Values estimated by a neural network for known or invented materials (not simulated directly)

SrHg2WSO8 (C2/c) / ML-r²SCAN+rVV10 / estimated band gap Eg 2.84 eV
Li2LaYTe4 (P2/m) / ML-r²SCAN+rVV10 / estimated band gap Eg 1.18 eV
Y2CuGe2Si (Fmmm) / ML-r²SCAN / estimated band gap Eg 0.00 eV
O18H30Sb4S2 (P-1) / ML-r²SCAN+rVV10 / estimated band gap Eg 3.53 eV
Hf5Sc9Ge3Sb3P3 (Fm-3m) / ML-r²SCAN / estimated band gap Eg 0.00 eV
La5Nb4S11 (Pmma) / ML-r²SCAN / estimated band gap Eg 0.00 eV
Ca2CdZnZr2Ti2O12 (P42) / ML-r²SCAN / estimated band gap Eg 3.10 eV
ordered Li2CuSi0.5Ge0.5 (Fm-3m) / ML-r²SCAN+rVV10 / estimated band gap Eg 0.00 eV
GdRu3B2 (P6/mmm) / ML-r²SCAN+rVV10 / estimated band gap Eg 0.00 eV
MnAg12PtS8 (P63mc) / ML-r²SCAN / estimated band gap Eg 0.20 eV
Ni3ZrO5 (Pc) / ML-r²SCAN+U / estimated band gap Eg 3.03 eV
YScAu4Ga2 (R-3m) / ML-r²SCAN / estimated band gap Eg 0.00 eV
RaMg7Zn24O32 (P1) / ML-r²SCAN0 / estimated band gap Eg 4.02 eV
LiPd3Si2 (P6/mmm) / ML-r²SCAN / estimated band gap Eg 0.00 eV
Cs2LiNiCl6 (P-3m1) / ML-r²SCAN+U+rVV10 / estimated band gap Eg 0.00 eV
TaMo3 (Imma) / ML-r²SCAN / estimated band gap Eg 0.00 eV
Ba2PaN3 (C2/m) / ML-r²SCAN / estimated band gap Eg 0.85 eV
La2TeO6 (P212121) / ML-r²SCANh / estimated band gap Eg 4.94 eV
Al2Ga12Ag3Au3 (R3m) / ML-r²SCAN / estimated band gap Eg 0.00 eV
Y13TiNi4Ag (I4/mmm) / ML-r²SCAN / estimated band gap Eg 0.00 eV
CuNb2BS2 (P3m1) / ML-r²SCAN / estimated band gap Eg 0.00 eV
AlNi2Si6 (C222) / ML-r²SCAN / estimated band gap Eg 0.00 eV
Ca3Y5Al3Si4S3 (P31m) / ML-r²SCAN / estimated band gap Eg 0.00 eV
CsBa4Cu3Sb2P4 (P-3m1) / ML-r²SCAN+rVV10 / estimated band gap Eg 0.00 eV